Neural-network predictions for materials that may not exist (not simulated directly):

## gallium nitride channel with an amorphous In0.6Ca0.4O1.3 dielectric
ML-r²SCAN with hybrid band edges results
remark: a learned potential made the glass; this method failed a lab check
electron injection barrier: -0.92 eV

## amorphous Nb0.8Ba0.2O2.2 on 4H-SiC
ML-r²SCAN with hybrid band edges results
remark: a learned potential made the glass; this method failed a lab check
electron injection barrier: -0.16 eV

## silicon channel with an amorphous Ta0.9Nb0.1O2.5 dielectric
ML-r²SCAN with hybrid band edges results
remark: a learned potential made the glass; this method failed a lab check
electron injection barrier: 0.52 eV

## 4H-SiC channel with an amorphous Ba0.6Si0.4O1.2N0.13 dielectric
ML-r²SCAN with hybrid band edges results
remark: a learned potential made the glass; this method failed a lab check
electron injection barrier: 0.93 eV